Estimates, from a fitted model

# ML-estimated formation enthalpy [eV atom⁻¹]; ML-estimated thermal conductivity [W/(m K)]; ML-estimated shear modulus [GPa]; ML-estimated modulus of compression [gigapascals]; ML-estimated highest phonon frequency [cm^-1]
NbRu3 = -0.18, 50, 140, 264, 212
MoN2 = -0.25, 56, 190, 333, 962
Cu3Pt4 (R-3) = -0.11, 63, 73, 224, 241
Fe2GaNi3 = -0.21, 44, 57, 158, 271
Fe0.95O0.94Se0.06 = -1.4, 4.0, 51, 155, 508
K2RbMgSnH9 = -0.25, 1.4, 14, 20.1, 1578
OF3 = -0.14, 1.7, 4.0, 5.1, 1313
AgNaSe = -0.68, 0.78, 18, 40.6, 181
Bi6CeO13Si = -1.9, 1.0, 34, 76, 896
Ga5H12BrN = -0.18, 1.9, 7.9, 13.0, 2519
MgNiO2 = -2.2, 22, 110, 170, 505
Na3Hg6I3Cl8O14 = -0.73, 0.57, 11, 27.4, 792
W5S3 = -0.34, 12, 72, 167, 438
Y5Pd24 = -0.53, 40, 58, 150, 255
NiCo2 (Fd-3m) = -0.03, 130, 80, 189, 281
Bi2S2Se = -0.32, 1.0, 22, 43.2, 238
Sc1.7Pt1.3 = -1.1, 8, 40, 135, 267
Cl12CoI3Pb4Pd2 = -0.9, 0.49, 7.6, 21.0, 334
CsAsO3 = -1.8, 1.7, 11, 21.6, 931
MgFe2TeO5 = -1.8, 2.5, 44, 93, 747
AlV2H = -0.26, 30, 90, 135, 998
Na2MoF6 = -2.9, 2.6, 18, 34.9, 603
ScNbSi2O8 = -3.3, 6.0, 100, 216, 1056
Ni2C2 = 0.16, 33, 90, 222, 875